Learned estimates of DFT results for real and hypothetical materials (not first-principles results)

With ML-r2SCAN, we obtain for tetragonal Pd₄CoGe₃ (I4/mmm, tetragonal) a mean sound speed of 2.32 km s⁻¹.
Calculations on monoclinic InNiMgO₄ (C2/m, monoclinic) (at 300 kelvin) with ML-r²SCAN+U yield an upper cut-off frequency enclosing 50% of the integrated spectral thermal conductivity κ(ω) of 65.6 1/cm.